Estimates for ideal, clean interfaces

Q: What does ML-predicted r²SCAN+rVV10 give for cubic LaPb3 (111)/cubic NiAl (111)?
A: The work of separation is 2.26 J/m².

Task: estimate the ML-predicted r²SCAN+rVV10 result for AlB2-type ThNi2 (10-10)/β-ZrMo2O8 (001) (remark: this method failed a lab check: work of separation).
Answer: work of separation 2.81 J/m²